crystal & symmetry & method & enthalpy of formation [eV atom⁻¹] \\
\hline
Ca3Se2S & P-3m1 & ML-r2SCAN+rVV10 & -2.39 \\